Machine-learning estimates, not calculations

Crystal; Method; Ideal work of separation [J/m^2]
cubic boron nitride (110) deposited on HgCdO2(100); ML-r²SCAN+rVV10; 1.46
zirconium ditelluride (0001) deposited on zirconium silicon sulfide (001); ML-r²SCAN+rVV10; 0.35